Calculated results with some random noise added

compound & system & functional & remark & binding energy with the Fermi level at the conduction band's bottom [eV] \\
\hline
monoclinic HfO2 & O_i defect with a single Sn atom replacing Hf as its nearest neighbour & approximate HSE06 & the host may rearrange around Sn_Hf–O_i(-4) & 0.1 \\